| Crystal | Space group | Case | Theory | Remark | Result |
|---|---|---|---|---|---|
| orthorhombic Zr3MoN6 | Pnma | Be_{Zr} center | ML-r²SCAN with HSE06 band edges | further charges may be stable | acceptor ionization energy (0/−1) 0.6 eV |
| monoclinic TiCu4Ge | C2/m | (13-1) slab | ML-r2SCAN meta-GGA | - | surface energy σ 1.5 J/m2 |
| YAg2Al5 | Immm | - | ML-r2SCAN meta-GGA | - | shear modulus 45 GPa |
| monoclinic As2Sn | C2/m | (100) slab | ML-r²SCAN+rVV10 | - | surface energy σ 0.3 J/m2 |
| tetragonal BaMnF4 | I4/mcm | - | ML-HSE06 hybrid DFT | - | predicted band gap 4.9 eV |
| LaSi on amorphous HfO2 | - | - | ML-r2SCAN meta-GGA | a learned potential made the glass; this method failed a lab check | Φ_m,eff 3.3 eV |
| Sb12Te44Se44 glass | - | - | an ML model of a learned potential | - | mass per unit volume 5.3 g/cc |
| monoclinic MgMo2O7 | C2 | - | ML-r²SCAN and r²SCAN+rVV10 | - | total (electronic + ionic) dielectric constant 7 |
| crystalline GaOs/Al2O3 gate stack, interfacial oxygen 4.5 nm⁻² | - | - | ML-r2SCAN meta-GGA | a learned potential made the glass; this method failed a lab check | Φ_m,eff 5.0 eV |
| rhombohedral RbK2SbCl6 | R3 | Sb vacancy hopping, ion charge: 1, path: the easiest | ML-HSE06 on a learned potential's paths | - | activation energy for migration 1.2 eV |
| AgMgGaSe3 | Cm | Sr on Ag's site, in the growth that favours it most | ML-r²SCAN+rVV10 with HSE06 band edges | further charges may be stable | defect formation energy at mid-gap 1.6 eV |
| orthorhombic Ti4BiSe3 | Pmmm | - | ML-r2SCAN meta-GGA | - | predicted band gap 0.0 eV |
| tetragonal Ag12Zn3Ga | P4/mmm | - | ML-r2SCAN meta-GGA | - | formation energy from the elements 0.0 eV/atom |
| YGa2 on Si(001), with segregated As | - | - | ML-r2SCAN meta-GGA | - | γ_int 0.6 J/m2 |
| monoclinic BeGa2GeN4 | Pc | - | ML-r2SCAN meta-GGA | - | predicted band gap 3.3 eV |
| (Ta2O5)0.527(ZrO2)0.275(HfO2)0.198 glass | - | - | ML-r²SCAN+rVV10 | a learned potential made the glass | density (d) 7.5 g/cc |
| InAs0.125P0.75Sb0.125/Al0.5In0.5As, pseudomorphic on InP(001) | - | - | ML-HSE06 with spin–orbit coupling | this method failed a lab check | conduction band offset (In0.5Al0.5As relative to InAs0.125P0.75Sb0.125) 0.4 eV |
| antipovite (Cu5O2(PO4)2) | - | - | ML-r2SCAN meta-GGA | without LO-TO splitting | highest Γ-point phonon frequency 1095 cm-1 |
| P4/nmm PrOI(001) grown on Fm-3m Na2Se(111) | - | - | ML-r²SCAN+rVV10 with HSE06 band edges | 4f levels left out | valence band offset (PrOI relative to Na2Se) -2.3 eV |
| I4/mmm In(110) on Pm-3m ZrIr3(111) | - | - | ML-r²SCAN+rVV10 | this method failed a lab check | ideal work of separation (W_sep) 3.0 J/m2 |
| AgIn2PS2 | I-4m2 | Bi on S's site | ML-DD-RSH-CAM | further charges may be stable | acceptor ionization energy (0/−1) 1.3 eV |
| Mo2N contact on GaN(000-1) | - | - | ML-r2SCAN meta-GGA | - | γ_int 1.2 J/m2 |
| tetragonal Ti4Mn2GaSi5 | P4/m | - | ML-r2SCAN meta-GGA | - | bare plasma frequency ω_pl 2.1 eV |
| R-3 MgPdF6(11-20) grown on Fm-3m ScSb(100), coincidence cell 2 | - | - | ML-r²SCAN+rVV10 | this method failed a lab check | ideal work of separation (W_sep) 3.0 J/m2 |